Surrogate-model predictions

Within estimated HSE06, Ag on Hf's site next to Nb on Si's site in HfSiO4 in I41/amd is found to have an E_bind (EF at the VBM, positive means attraction) of 0.14 eV.
As on Ge's site next to Mo on Ge's site in rutile GeO2 in P42/mnm was studied in ML-estimated HSE06, where its E_bind (As_Ge^{-1} + Mo_Ge^{0} ⇌ (As_Ge-Mo_Ge)^{-1}, positive means attraction) equals 0.43 eV.
Within ML-predicted HSE06, the (Y_Ga–Ag_Ga) defect complex in indium gallium zinc oxide (InGaZnO4) in P2/m, #10 (ordered alloy) (remark: shallow levels aren't counted) is found to have a trap level Et − Ev (-1/-2) of 1.5 eV.
The (Cr_i–Sc_Si) defect complex in quartz (O2Si) in P3_221, #154 was studied in estimated HSE06, where its E_bind (neutral defects, positive means attraction) equals 5.01 eV.
Lu migration by the interstitial mechanism in AlAs in F-43m (zinc-blende, charge +3) was studied in ML-estimated r²SCAN, where its migration barrier equals 1.61 eV.
The (Ti_Al–P_O) defect complex in θ-Al2O3 in C2/m, #12 was studied in estimated HSE06 (remark: shallow levels aren't counted), where its trap level Et − Ev (+4/+2) equals 0.84 eV.
Within surrogate HSE06, Cu on W's site next to N on S's site in 2H-WS2 in P63/mmc is found to have an E_bind (Cu_W^{-1} + N_S^{-1} ⇌ (Cu_W-N_S)^{-2}, positive means attraction) of -0.33 eV.
The (Zr_W–B_W) defect complex in 2H-Se2W was studied in ML-HSE06 (remark: shallow levels aren't counted), where its trap level Et − Ev (-1/-2) equals 0.76 eV.
Within ML-HSE06, As migration by the interstitial mechanism in LiTaO3 in R3c (rhombohedral, charge -1) is found to have a migration barrier of 0.7 eV.
Co diffusing interstitially in BN in P6_3/mmc, #194 (hexagonal, charge state 0) was studied in ML-estimated r²SCAN, where its migration barrier equals 0.1 eV.
Bi diffusing interstitially in zinc sulfide (ZnS) in F-43m, #216 (zinc-blende, charge state +1) was studied in ML-HSE06, where its migration barrier equals 0.89 eV.
The (S_As–Hf_Ga) defect complex in gallium arsenide (GaAs) was studied in surrogate HSE06, where its E_bind (neutral defects, positive means attraction) equals 0.3 eV.
Hf on Zr's site next to Mo on Zr's site in monoclinic ZrO2 in P21/c was studied in ML-HSE06 (remark: shallow levels aren't counted), where its trap level Et − Ev (+2/+1) equals 2.72 eV.
Mn migration by the vacancy mechanism in Ga2O3 in C2/m (β-phase, on Ga's site, paired with a vacancy of Ga, charge -1) was studied in surrogate HSE06, where its migration barrier equals 2.59 eV.
Within ML-HSE06, the (Li_i–V_N) defect complex in beta-N4Si3 is found to have an E_bind (EF at the CBM, positive means attraction) of 1.71 eV.
Within ML-r²SCAN, Se migration by the vacancy mechanism in CdTe in F-43m (zinc-blende, on Te's site, paired with a vacancy of Te, charge +1) is found to have a migration barrier of 1.45 eV.